{"formula": "(11-20)-oriented hexagonal Al3Co2Y surface", "sg": "P6/mmm, No. 191", "xc": "ML-r2SCAN meta-GGA", "work function Φ [eV]": 4.10}
{"formula": "Th5Sn2", "sg": "R-3m", "case": "(0001) surface", "xc": "ML-r2SCAN meta-GGA", "work function Φ [eV]": 3.29}
{"formula": "(110)-oriented tetragonal Mo5Nb3 surface", "sg": "P4/mmm, No. 123", "xc": "ML-r2SCAN meta-GGA", "work function Φ [eV]": 4.47}
{"formula": "(101)-oriented tetragonal Cu4RuY5 surface", "sg": "P4/mmm, No. 123", "xc": "ML-r2SCAN meta-GGA", "work function Φ [eV]": 3.08}
{"formula": "(10-10)-oriented hexagonal In3Ni2Sb3 surface", "sg": "P-62m, No. 189", "xc": "ML-r2SCAN meta-GGA", "work function Φ [eV]": 4.36}
{"formula": "(11-21)-oriented hexagonal Ag2Al3Ca surface", "sg": "P6/mmm, No. 191", "xc": "ML-r2SCAN meta-GGA", "work function Φ [eV]": 4.06}
{"formula": "(001)-oriented orthorhombic Al7La3 surface", "sg": "Cmcm, No. 63", "xc": "ML-r²SCAN+rVV10", "work function Φ [eV]": 3.67}
{"formula": "(100)-oriented orthorhombic Fe2GeMn2W surface", "sg": "Amm2, No. 38", "xc": "ML-r²SCAN+rVV10", "work function Φ [eV]": 4.23}